# Properties predicted by machine learning (not calculations)

RhKO2 (Fd-3m) | ML-HSE06 | estimated Eg: 3.24 eV
ZrAgCsSe3 (P2_1) | ML-GW (G₀W₀@HSE06) | estimated Eg: 1.94 eV
La3MgCo8 (R3m) | ML-HSE06 | estimated Eg: 0.00 eV
Ca2Li4Si2S3 (R-3m) | ML-HSE06 | estimated Eg: 1.22 eV